A fitted model's guesses (not calculations).

crystal; functional; remark; electron barrier [eV]
IrTe2 contact to 1L-GaS; ML-r2SCAN+rVV10 with HSE06 band edges; this method failed a lab check; 1.30
monolayer MoSi2N4 on ZrN(100); ML-r2SCAN+rVV10 with HSE06 band edges; this method failed a lab check; -0.14
Ru(10-11) contact to 1L-BiOBr; ML-r2SCAN+rVV10 with HSE06 band edges; this method failed a lab check; -0.49
W(100) contact to 1L-MoS2; ML-r2SCAN+rVV10 with HSE06 band edges; this method failed a lab check; 0.82
As(0001) contact to 1L-BiOBr; ML-r2SCAN+rVV10 with HSE06 band edges; this method failed a lab check; -0.14
VTe2 contact to 1L-PtTe2; ML-r2SCAN+rVV10 with HSE06 band edges; this method failed a lab check; 0.75
monolayer MoS2 on Cu3Au(111); ML-r2SCAN+rVV10 with HSE06 band edges; this method failed a lab check; 0.50
Ir(111) contact to 1L-GaSe; ML-r2SCAN+rVV10 with HSE06 band edges; this method failed a lab check; 1.01
Ca2N contact to 1L-InSe; ML-r2SCAN+rVV10 with HSE06 band edges; this method failed a lab check; 0.37
Td-MoTe2 contact to 1L-Bi2Se3; ML-r2SCAN+rVV10 with HSE06 band edges; this method failed a lab check; -0.47
ZrC(100) contact to 1L-ZrNCl; ML-r2SCAN+rVV10 with HSE06 band edges; this method failed a lab check; 0.05
NiSi2(111) contact to 1L-HfS2; ML-r2SCAN+rVV10 with HSE06 band edges; this method failed a lab check; 0.35
AuIn2(111) contact to 1L-SnS; ML-r2SCAN+rVV10 with HSE06 band edges; this method failed a lab check; 0.83
monolayer BiOI on Ag(100); ML-r2SCAN+rVV10 with HSE06 band edges; this method failed a lab check; -0.57
NiSi2(111) contact to 1L-GeS; ML-r2SCAN+rVV10 with HSE06 band edges; this method failed a lab check; 1.12
1T-TaSe2 contact to 1L-PtSe2; ML-r2SCAN+rVV10 with HSE06 band edges; this method failed a lab check; 0.86
Au(111) contact to 1L-antimonene; ML-r2SCAN+rVV10 with HSE06 band edges; this method failed a lab check; 0.76
Cr(100) contact to 1L-phosphorene; ML-r2SCAN+rVV10 with HSE06 band edges; this method failed a lab check; 0.89
NbC(100) contact to 1L-GaS; ML-r2SCAN+rVV10 with HSE06 band edges; this method failed a lab check; 0.29
Al(111) contact to 1L-HfS2; ML-r2SCAN+rVV10 with HSE06 band edges; this method failed a lab check; 0.28
monolayer WSe2 on Hf(10-10); ML-r2SCAN+rVV10 with HSE06 band edges; this method failed a lab check; 0.76
Au(100) contact to 1L-BiOI; ML-r2SCAN+rVV10 with HSE06 band edges; this method failed a lab check; -0.31
Ta(110) contact to 1L-WSSe (Se side down); ML-r2SCAN+rVV10 with HSE06 band edges; this method failed a lab check; 0.94
monolayer GaSe on Pd(110); ML-r2SCAN+rVV10 with HSE06 band edges; this method failed a lab check; 1.19